Machine-learning estimates for known or invented materials.

When CaRhZn4 [F-43m, #216] is calculated with ML-DFT (r2SCAN), the CIE L* is 79.5.
When LiPtBe2 [Fm-3m, #225] is calculated with ML-r2SCAN+rVV10, the crystal density is 8.80 g/cm3.
We ran ML-r2SCAN+rVV10 on Ag(111) on Ca-ended CaZrO3(010) (orthorhombic perovskite structure) and found that its equilibrium interfacial distance d_0 is 2.58 angstrom.
We ran ML-DFT (r2SCAN) on BaNiOTe [Cmcm, #63] and found that its refractive index n is 2.98.